* Bi2CdCaKCs in Pm: ML-HSE06 hybrid DFT estimated bandgap energy 0.48 eV